Estimates, from a fitted model

Columns: ML-estimated C12 [GPa]; ML-estimated Debye temperature [kelvins]; ML-estimated formation energy [eV/atom]; ML-estimated indentation hardness [gigapascals]; ML-estimated polycrystalline bulk modulus [gigapascals]
Nb0.7Mo0.3 (Im-3m), 140, 321, -0.09, 2.84, 198
Nb10.83Co2.17, 150, 311, -0.06, 5.3, 188
Ca1 Mn2 O8 V2 (No. 142), 66, 459, -2.54, 6.0, 97
Ag1 Sc1 Se2, 48, 216, -1.24, 1.44, 61
Sr2MnCu1.2Ni0.3S2O2, 73, 292, -1.94, 3.88, 76
Co1 Si1 Yb1, 35, 299, -0.67, 6.9, 100
As8 In3 K4 P3 Zn10, 26, 244, -0.43, 3.01, 41.5
Cd2 Ge1, 38, 231, 0.01, 2.08, 59
Ti0.85V0.15, 90, 347, 0.01, 2.42, 105
Mn0.9Cu0.1Pt3, 190, 276, -0.33, 2.77, 230
O8 Ti1 W2, 74, 336, -2.46, 5.2, 79
Cr0.07V0.93, 130, 403, -0.02, 3.13, 170
Al1 F9 K6, 17, 332, -3.29, 1.02, 34.0
Mg2 O4 Ru1, 120, 517, -2.25, 10.0, 145
Ga2 Mg3 O12 Si3, 110, 696, -2.97, 14.4, 163
In0.8Co5.688Rh0.632W0.88, 150, 379, -0.01, 4.58, 199
B2 C1 Ce1 Fe2, 110, 515, -0.49, 12.1, 170
Cd1 H3 Tl1, 19, 158, 0.17, 1.18, 19.8
In0.87Ni3.13 (No. 221), 130, 333, -0.10, 3.00, 159
Cl6 Na2 Re1, 14, 180, -1.40, 1.03, 18.2
Er2 Ge3 Mg3, 39, 347, -0.64, 4.51, 70
Tl0.1Eu0.9O, 50, 315, -3.03, 5.2, 103
Hf0.8Y0.2O1.909, 110, 464, -3.86, 12.7, 184
As1 Co1 S3, 18, 264, -0.35, 2.29, 32.1